| Crystal | Symmetry | Theory | 33 component of the elastic stiffness tensor in Voigt notation [GPa] |
|---|---|---|---|
| ordered Ti2BiSe0.5S0.5 | P-6m2 | ML-r²SCAN | 161 |